Q: What does ML-r²SCAN+rVV10 with HSE06 band edges give for Nb-site W (WNb) in NbAg3S4 (space group P-43m, #215) (in the growth regime where the defect forms most readily) (remark: further charges may be stable)?
A: The ΔHf (EF = E_VBM + Eg/2) is 1.6 eV.